Neural-network predictions for known or invented materials (not first-principles results).

With ML-r2SCAN with HSE06 band edges, we obtain for interstitial O in Li4MoO5 (I4/m) (remark: further charges may be stable) a transition level above valence band (+1/0) of 1.59 eV.
With ML-HSE, we obtain for a Tm_{Ca} center in SrCa₂O₃ (P3̄m1, trigonal) (remark: further charges may be stable; 4f levels left out) a transition level above valence band (+1/0) of 5.08 eV.
With ML-DD-RSH-CAM, we obtain for interstitial H in In3AsP2 (Cc) (remark: further charges may be stable) a transition level above valence band (+1/0) of 1.10 eV.
With ML-r2SCAN with HSE06 band edges, we obtain for Dy on Ga's site in CuHg2GaS4 (I-4) (remark: further charges may be stable; 4f levels left out) a transition level above valence band (+1/0) of 0.10 eV.
Calculations on a Va_{Se} center in Ca₂P₂Se₆ (P2₁/c, monoclinic) with ML-DD-RSH-CAM (remark: further charges may be stable) yield a transition level above valence band (+1/0) of 0.62 eV.
Calculations on As on In's site in In2AlAs3 (I-4m2) with ML-r2SCAN+rVV10 with HSE06 band edges (remark: further charges may be stable) yield a transition level above valence band (+1/0) of 0.69 eV.
Calculations on a Gd_{Zn} center in Cd₂ZnSe₂S (Cmc2₁, orthorhombic) with ML-r2SCAN+rVV10 with HSE06 band edges (remark: further charges may be stable; 4f levels left out) yield a transition level above valence band (+1/0) of 2.01 eV.
With ML-HSE, we obtain for a Va_{P} center in ordered AcAs₀.₂₅P₀.₇₅ (Pm3̄m, cubic) (remark: further charges may be stable) a transition level above valence band (+1/0) of 0.36 eV.
Calculations on a Gd_{Al} center in Na₃AlO₃ (P1̄, triclinic) with ML-r2SCAN with HSE06 band edges (remark: further charges may be stable; 4f levels left out) yield a transition level above valence band (+1/0) of 1.02 eV.
Calculations on a F_{Te} center in sphalerite zinc telluride with ML-HSE (remark: further charges may be stable) yield a transition level above valence band (+1/0) of 1.50 eV.
With ML-PBE0, we obtain for a Se_{Si} center in SiO₂ (silica) (P3₂21, trigonal) (remark: further charges may be stable) a transition level above valence band (+1/0) of 2.70 eV.
Calculations on an Yᵢ center in YBO₂ (P6₃/mmc, hexagonal) with ML-r2SCAN with HSE06 band edges (remark: further charges may be stable) yield a transition level above valence band (+1/0) of 2.40 eV.